Rough figures, taken from calculations and perturbed at random

monoclinic HfO2 [P21/c], one Ti atom in place of a host Hf atom and substitutional F on the O site side by side
functional: approximate HSE06
fixed-charge binding energy for F_O(+1) + Ti_Hf(0) → F_O–Ti_Hf(+1): -0.12 eV

alpha-Al2O3 [R-3c], one Zr atom in place of a host Al atom paired with Ti occupying one Al site at nearest-neighbour distance
functional: approximate HSE06
neutral complex dissociation energy: 1.2 eV

4H-SiC, complex of Ti substituting for Si and an extra, interstitial F atom
functional: approximate HSE06
binding energy for Ti_Si(0) + F_i(+1) → Ti_Si–F_i(+1): 1.07 eV